Estimated by a model fitted to DFT

Q: What does surrogate HSE06 give for S on O's site next to Y on Hf's site in monoclinic HfO2?
A: The energy released by the reaction S_O(+2) + Y_Hf(-1) → S_O–Y_Hf(+1) is 0.74 eV.

Q: What does surrogate HSE06 give for Co at an interstitial site in the first coordination shell of the Pt_Si substitutional defect in diamond cubic Si [Fd-3m]?
A: The binding energy when E_F lies at mid-gap is 0.72 eV.

Q: What does surrogate HSE06 give for the nearest-neighbour pair of the O monovacancy and the Li interstitial in β-Ga2O3 [C2/m]?
A: The association energy for v_O(0) + Li_i(+1) → v_O–Li_i(+1) is 0.17 eV.

Q: What does ML-predicted HSE06 give for F on O's site next to Mg on Si's site in zircon, ZrSiO4?
A: The binding energy (positive if they attract) (F_O(+1) + Mg_Si(-2) → F_O–Mg_Si(-1)) is 1.71 eV.

Q: What does surrogate HSE06 give for an extra, interstitial copper atom next to a N_i interstitial in 2H-MoS2?
A: The complex binding energy, Cu_i(+1) + N_i(0) → Cu_i–N_i(+1) is 0.49 eV.

Q: What does ML-predicted r2SCAN give for Si_i carrying total charge +2 in zinc-blende ZnTe?
A: The diffusion barrier is 0.79 eV.

Task: estimate the ML-HSE06 result for In on Si's site next to P on Si's site in 4H-SiC [P63mc].
Answer: binding energy at E_F = the valence band's top 0.16 eV

Task: estimate the estimated HSE06 result for Ge at a site normally held by Ga and the Hf_Zn substitutional defect on neighbouring sites in InGaZnO4 [P2/m] (an ordered alloy).
Answer: charge-conserving binding energy for Ge_Ga(+1) + Hf_Zn(+2) → Ge_Ga–Hf_Zn(+3) -0.53 eV

Task: estimate the ML-estimated HSE06 result for In on the Zr sublattice paired with substitutional S on the O site at nearest-neighbour distance in monoclinic ZrO2 (remark: shallow levels aren't counted).
Answer: +3/+1 level below the conduction band minimum 3.51 eV

Q: What does surrogate HSE06 give for a nearest-neighbor pair of a Si_Al substitution and a Fe_Al substitution in w-AlN (remark: shallow levels aren't counted)?
A: The transition level above valence band (+1/0) is 2.74 eV.

Q: What does ML-predicted HSE06 give for the first-neighbour pair formed by Ag at a site normally held by Al and a vacancy left by a missing Al atom in corundum (Al2O3)?
A: The binding energy at E_F = the conduction band's bottom is -1.59 eV.

Task: estimate the ML-HSE06 result for S on O's site next to interstitial Cu in tetragonal SnO.
Answer: binding energy in the neutral charge state 0.15 eV

Task: estimate the ML-HSE06 result for a complex of Si occupying one N site and a single P atom replacing N at nearest-neighbour separation in β-Si3N4.
Answer: fixed-charge binding energy for P_N(0) + Si_N(-1) → P_N–Si_N(-1) 0.36 eV

Task: estimate the estimated r2SCAN result for Al substituting Ru and migrating via a Ru vacancy in Ru (hcp).
Answer: rate-limiting migration barrier 2.1 eV

Task: estimate the ML-predicted HSE06 result for Ga on Sr's site next to Zr on Ti's site in tetragonal SrTiO3 (remark: shallow levels aren't counted).
Answer: energy of the +1/-1 transition above the valence band top 3.18 eV

Task: estimate the ML-predicted HSE06 result for Ca substituting for Si as a nearest neighbour of substitutional B on the Si site in low quartz (SiO2).
Answer: binding energy (positive if they attract) (between neutral defects) 2.48 eV